Ba3Sn4Ge2 (space group Pnma) / ML-r²SCAN / effective mass of holes 0.68 m0
MgV2O6·4H2O (space group P-1, no. 2) / ML-r²SCAN / effective mass of holes 8.6 m0
Li8Ge2TeSe7 (space group Pm) / ML-r²SCAN / effective mass of holes 1.14 m0
Cs2Ba5ZrAl2Se11 (space group Imm2, no. 44) / ML-r²SCAN+rVV10 / effective mass of holes 1.85 m0
Fe9(OH)27·5H2O (space group P1, no. 1) / ML-r²SCAN+U / effective mass of holes 10.6 m0
Mg5Be5Bi2Te7 (space group Pmc21, no. 26) / ML-r²SCAN+rVV10 / effective mass of holes 0.42 m0
NaBiCr2O8 (space group I-4m2, no. 119) / ML-r²SCAN / effective mass of holes 2.32 m0
K2TiO3 (space group Cmce, no. 64) / ML-HSE06 with spin-orbit coupling where it matters, averaged at 300 K, over all directions / direction-averaged hole mass from HSE06 5.0 m0
Bi4ZnS7 (space group C2/m, no. 12) / ML-r²SCAN / effective mass of holes 0.82 m0
Ca3PbSn4O12 (space group P4/m, no. 83) / ML-r²SCAN / effective mass of holes 2.00 m0
Cs2FeBi2Mo2O12 (space group Pnma, no. 62) / ML-r²SCAN+U / effective mass of holes 11.9 m0
Ca2SnO4 (space group P21/m, no. 11) / ML-r²SCAN / effective mass of holes 2.49 m0
SrLiCuGeS4 (space group Pnma, no. 62) / ML-HSE06 with spin-orbit coupling where it matters, averaged at 300 K, over all directions / direction-averaged hole mass from HSE06 1.43 m0
Ge3H22C20N4O14 (space group P21212) / ML-r²SCAN+rVV10 / effective mass of holes 8.8 m0
CsYGeCl6 (space group C2221, no. 20) / ML-r²SCAN+rVV10 / effective mass of holes 7.1 m0
Sr2CuCrO6 (space group Cm, no. 8) / ML-r²SCAN / effective mass of holes 2.59 m0
Sr2INpO6 (space group P-1, no. 2) / ML-r²SCAN+U / effective mass of holes 4.6 m0
K4GeSeBr4Cl4 (space group C2, no. 5) / ML-r²SCAN+rVV10 / effective mass of holes 5.3 m0
Sm2ZnO4 (space group I4/mmm) / ML-r²SCAN / effective mass of holes 0.83 m0
Y6WO12 (space group R-3, no. 148) / ML-r²SCAN+rVV10 / effective mass of holes 4.1 m0
Rb2NaBeZnH7 (space group I4/mmm, no. 139) / ML-r²SCAN / effective mass of holes 1.32 m0
Be15MoO16 (space group Cm, no. 8) / ML-r²SCAN+U / effective mass of holes 10.3 m0
FeSeS (space group P2/m, no. 10) / ML-r²SCAN / effective mass of holes 0.86 m0
CaLa2TiS6 (space group P21/c, no. 14) / ML-r²SCAN / effective mass of holes 1.08 m0